Estimates, from a fitted model

Columns: ML-estimated band gap [electronvolts]; ML-estimated Debye temperature [K]; ML-estimated melting temperature T_m [K]; ML-estimated volume modulus [GPa]
LiCN₀.₇₅O₀.₂₅ | 4.6 309 601 19
InGe₀.₀₁P₀.₉₉ | 1.4 301 1291 69
CsZn2Al3O7 | 5.2 424 1719 90
K₃La(AsS₄)₂ | 2.4 199 946 19
In0.61Ga0.39As | 0.67 267 1191 64
RbNd₀.₉Pr₀.₁Se₂ | 2.9 210 1631 36
Zr₀.₇₅Sn₀.₂₅S₂ | 1.7 264 1398 40
HfCs₂S₄Ag₂ | 2.9 174 1317 25
EuAl₂Te₄ | 1.9 178 1288 27
LiBi₃Br₀.₁Cl₁.₉O₄ | 3.3 219 1051 50
In₆Te₆.₄₄Pt₀.₅₆ | 0.56 172 922 38
Cu₂Ag₂Ge₂Se₇ | 0.9 190 855 48
ZnB₂S₄ | 3.6 473 1263 90
Ba₀.₉₅Cd₀.₀₅Sn₂S₅ | 2.3 231 1187 36
MnWN2 | 1.1 444 2101 230
Ca₃Y₄GeTe₄S₃ | 1.2 254 1793 52
RbV₂NO₈ (I4₁/amd, tetragonal) | 2.5 290 769 34
LiNb₂.₇Ta₀.₃Bi₄O₁₂ | 3.1 318 1393 80
BaGa2Ge0.99Si0.01S6 (R3) | 3.3 274 1260 42
HfS₁.₇Te₀.₃ | 1.1 218 1745 38
Tb₂Mg₄Nb₆PdO₂₄ | 3.1 490 1770 160
KRb₂BiCl₆ (Fm3̄m, cubic) | 3.2 160 870 16
EuLu₀.₈Y₁.₂O₄ | 2.7 385 2251 130
Cu₃PS₃.₄₂Se₀.₅₈ | 2.1 322 1083 90